cubic manganese nickel nitride in Pm-3m; ML-r2SCAN; reflectivity for light of wavelength 550 nm 48 %
rhombohedral Y8InSb3Te4 in R-3m; ML-r2SCAN+rVV10; reflectivity for light of wavelength 550 nm 31 %
orthorhombic La2Ru3Si in Pmm2; ML-r2SCAN; reflectivity for light of wavelength 550 nm 56 %
tetragonal Sc2Co4AlSi3 in P-4m2; ML-r2SCAN; reflectivity for light of wavelength 550 nm 50 %